Output of a DFT surrogate for real and hypothetical materials (not calculations):

formula & theory & remark & form. energy [eV atom⁻¹] \\
\hline
glassy As$_{65}$Sb$_2$Te$_{33}$ & ML-r2SCAN+D3 & a learned potential made the glass & 0.12 \\
glassy Si$_{0.92}$Ti$_{0.08}$O$_x$N$_y$ (N/(N+O) = 0.18) & ML-r2SCAN & a learned potential made the glass & -2.52 \\
glassy Al$_{0.59}$Si$_{0.21}$Mg$_{0.2}$O$_{1.505}$ & ML-r2SCAN & a learned potential made the glass & -3.04 \\
amorphous As93Mg7 oxide & ML-r2SCAN & a learned potential made the glass & -1.85 \\
glassy As$_{16}$Ge$_{13}$S$_{71}$ & ML-r2SCAN+D3 & a learned potential made the glass & -0.12 \\
amorphous Te73Al27 oxynitride with 37% N & ML-r2SCAN & a learned potential made the glass & -1.33 \\
amorphous Sb15Ge11S74 & ML-r2SCAN+D3 & a learned potential made the glass & -0.12 \\
glassy Ga$_{0.94}$Al$_{0.06}$O$_x$N$_y$ (N/(N+O) = 0.37) & ML-r2SCAN & a learned potential made the glass & -1.69 \\
glassy S$_8$Sb$_{26}$Si$_{33}$Te$_{33}$ & ML-r2SCAN+D3 & a learned potential made the glass & 0.01 \\
glassy Si$_{0.91}$Ta$_{0.09}$O$_x$N$_y$ (N/(N+O) = 0.24) & ML-r2SCAN & a learned potential made the glass & -2.36 \\
glassy Al$_{0.56}$La$_{0.25}$Si$_{0.1}$Mg$_{0.09}$O$_{1.505}$ & ML-r2SCAN & a learned potential made the glass & -3.26 \\
melt-quenched amorphous MgO–Ta$_2$O$_5$ (94.7 mol% MgO, 5.3 mol% Ta$_2$O$_5$) & ML-r2SCAN & a learned potential made the glass & -2.80 \\
glassy Te$_{0.75}$Ta$_{0.25}$O$_{2.125}$ & ML-r2SCAN & a learned potential made the glass & -1.80 \\
glassy Ga$_{16}$Ge$_8$Te$_{76}$ & ML-r2SCAN+D3 & a learned potential made the glass & -0.06 \\
amorphous Sb38As25S37 & ML-r2SCAN+D3 & a learned potential made the glass & -0.06 \\
glassy As$_{44}$Ga$_{12}$Ge$_{16}$S$_{28}$ & ML-r2SCAN+D3 & a learned potential made the glass & -0.17 \\
glassy Sb$_9$Se$_{75}$Si$_{16}$ & ML-r2SCAN+D3 & a learned potential made the glass & -0.20 \\
amorphous Ge73Mg27 oxide & ML-r2SCAN & a learned potential made the glass & -2.28 \\
glassy Ge$_{22}$Te$_{78}$ & ML-r2SCAN+D3 & a learned potential made the glass & 0.08 \\
glassy As$_7$Ge$_{33}$P$_{13}$S$_{42}$Sb$_5$ & ML-r2SCAN+D3 & a learned potential made the glass & -0.13 \\
glassy As$_{13}$Se$_{81}$Te$_6$ & ML-r2SCAN+D3 & a learned potential made the glass & 0.07 \\
glassy Ga$_{26}$Ge$_6$S$_{57}$Sb$_{11}$ & ML-r2SCAN+D3 & a learned potential made the glass & -0.51 \\
glassy La$_{0.79}$Si$_{0.21}$O$_x$N$_y$ (N/(N+O) = 0.24) & ML-r2SCAN & a learned potential made the glass & -2.88 \\
glassy Si$_{0.88}$Ta$_{0.12}$O$_x$N$_y$ (N/(N+O) = 0.35) & ML-r2SCAN & a learned potential made the glass & -2.14 \\
glassy Pd$_{45}$Se$_{37}$Te$_{18}$ & ML-r2SCAN+D3 & a learned potential made the glass & -0.78 \\
glassy Al$_{0.49}$Si$_{0.37}$Mg$_{0.14}$O$_{1.615}$ & ML-r2SCAN & a learned potential made the glass & -3.01 \\
amorphous Ge17Sb40Te43 & ML-r2SCAN+D3 & a learned potential made the glass & 0.04 \\
amorphous Si72Mg28 oxynitride with 24% N & ML-r2SCAN & a learned potential made the glass & -2.41 \\
amorphous La41Mg24As23Ti12 oxide & ML-r2SCAN & a learned potential made the glass & -3.07 \\
glassy As$_{25}$Ga$_7$Ge$_{14}$Se$_{46}$Si$_8$ & ML-r2SCAN+D3 & a learned potential made the glass & -0.19 \\
glassy Ge$_{31}$Sb$_{23}$Se$_{36}$Si$_{10}$ & ML-r2SCAN+D3 & a learned potential made the glass & -0.06 \\
amorphous Al51Ga43Ta6 oxynitride with 37% N & ML-r2SCAN & a learned potential made the glass & -2.06 \\